# A fitted model's guesses for real and hypothetical materials

gold aluminum silicide (Au$_{19}$Al$_{16}$Si$_{26}$) (No. 139)
functional: ML-r²SCAN
bulk elastic modulus: 114 GPa